This document contains no calculations or measurements, only machine-learned estimates of what each named method would give. Some random noise has been added.

In ML-predicted r2SCAN, the segregation energy per dopant atom associated with interstitial W placed at the BaGe (relaxed from COD 2311050)-on-Si(001) interface (remark: an idealized interface) is -0.95 eV.
The entry for an interstitial vanadium atom at the Si(001) face beneath a layer of ZrIr2 (remark: an idealized interface) records the ML-predicted r2SCAN interfacial segregation energy (energy at the preferred interface site, taking the semiconductor interior as zero) as -1.2 eV.
Within ML-predicted r2SCAN, the bulk-to-interface transfer energy (dopant energy at the best interface site minus that in the semiconductor) for H at an interstitial site at the boundary between Ge(110) and a film of Cu (remark: an idealized interface) comes to -1.1 eV.
The predicted segregation energy per atom (most stable interface position minus a position inside the semiconductor) for the N-on-Si substitution at the plane of contact between Cr3Si and SiGe(110) (remark: an idealized interface), using ML-predicted r2SCAN, is -3.0 eV.
The ML-predicted r2SCAN prediction for the best-site segregation energy of an interstitial Nb atom at the interface that Si3Ge(001) forms with amorphous Al0.5Ca0.5O0.91N0.23 (remark: an idealized interface; a learned potential made the glass) is -0.4 eV.
Applied to the IrSi (MnP type)/Si(110) interface with an interstitial Ru atom (remark: an idealized interface), ML-predicted r2SCAN gives the segregation energy as -1.7 eV.
Note that the ML-predicted r2SCAN energy of segregation (dopant at the optimal interface site minus dopant in the semiconductor) for interstitial O at the interface that Si(001) forms with Sc5Sn3 (remark: an idealized interface) is -0.86 eV.
For a single O interstitial located at the Ge(001)/LaZn5 (relaxed from COD 2233312) boundary (remark: an idealized interface), we find the ML-predicted r2SCAN best-site segregation energy to be -1.7 eV.
With exchange and correlation described by ML-predicted r2SCAN, the dopant segregation energy (best interface site relative to the semiconductor interior, negative if the interface is preferred) for interstitial W at an interface site in the amorphous Hf2La2O7/Si(001) stack (remark: an idealized interface; a learned potential made the glass) is 0.1 eV.
For one Hf atom in an interstitial position at the boundary between Si(110) and a film of BaGe6 (remark: an idealized interface), the solute segregation energy (energy with the dopant at its preferred interface site less that with it in the semiconductor) expected from ML-predicted r2SCAN is about -1.6 eV.
The short answer is that the ML-predicted r2SCAN interface segregation energy (referenced to the dopant inside the semiconductor, negative if the best interface site attracts it) for In occupying one Si site placed at the ScGe (CrB type)-on-Si(001) interface (remark: an idealized interface) is -1.2 eV.
Going by ML-predicted r2SCAN, the segregation energy for substitutional S on the Si site at the Si(001) face beneath a layer of Zr6FeAl2 (relaxed from COD 8104156) (remark: an idealized interface) should be -3.76 eV.
At the ML-predicted r2SCAN level, the energy of segregation (dopant at the optimal interface site minus dopant in the semiconductor) for one Ti atom in an interstitial position located at the Ge(001)/GdSi boundary (remark: an idealized interface) is -2.6 eV.
Our ML-predicted r2SCAN estimate of the best-site segregation energy for Zn on a host lattice site located at the Si(110)/SrSi boundary (remark: an idealized interface) is -1.97 eV.
ML-predicted r2SCAN best-site segregation energy (interface minus semiconductor interior) for the Cu interstitial in the interfacial region of Gd5Si3 (relaxed from COD 1533596)/Si(111) (remark: an idealized interface): -1.4 eV.
The interface segregation energy (lowest-energy interface site minus semiconductor bulk site) for the Ta_i defect where TiAl meets SiGe(110) (remark: an idealized interface), according to ML-predicted r2SCAN, is -1.7 eV.
Question: For C on the Si sublattice at the ScGe/Si(001) interface (remark: an idealized interface), what is the best-site segregation energy in ML-predicted r2SCAN? Answer: about -0.8 eV.
As for a substitutional P atom in the interfacial region of amorphous Ga2O3/Si(001) (remark: an idealized interface; a learned potential made the glass), the dopant segregation energy (positive if the dopant prefers the semiconductor interior to every interface site) with ML-predicted r2SCAN comes out at -0.97 eV.
